Machine-learning estimates, not calculations

β-Si3N4, O-on-N substitution directly beside the Al_Si substitutional defect
functional: ML-HSE06
fixed-charge binding energy for Al_Si(-1) + O_N(+1) → Al_Si–O_N(0): 1.3 eV